Estimates, from a fitted model

For each compound: ML-estimated band gap [electron-volts]; ML-estimated volume per atom [Å³]; ML-estimated thermal conductivity [W/(m K)]
ordered Cs₀.₅Rb₀.₅Cl is 8.11 35.8 0.92
LiTa₃Bi₃.₄Sb₀.₆O₁₂ is 3.45 13.58 1.15
Gd₀.₂Yb₁.₈O₃ is 4.86 14.15 4.00
K₃Sb₀.₉₄Bi₀.₀₆S₄ is 2.70 29.1 0.94
K₂O₃W is 1.77 17.01 3.32
K₁.₉₅Cs₀.₀₅PdCl₄ is 1.89 29.5 1.30
Cs₂Li₂TiO₃.₉₂Se₀.₀₈ is 4.68 17.56 1.01
K2CaZrCl8 is 4.75 28.4 0.86
Tl₂GeS₃ is 2.09 26.8 0.56
Sr3.88Ba0.12CoSbO8 is 1.76 14.07 1.66
Gd₀.₉₇Nd₀.₀₃HO is 3.93 13.18 2.74
Ga₁.₆Co₀.₄O₃ is 3.39 10.37 7.0
BrC2ClO2 is 3.81 18.59 1.89
As₄Os is 0.29 18.15 8.1
AgI₀.₂₅Cl₀.₇₅ is 2.72 24.3 0.290
Na₂Cd₃(GeS₄)₂ is 2.87 24.1 1.25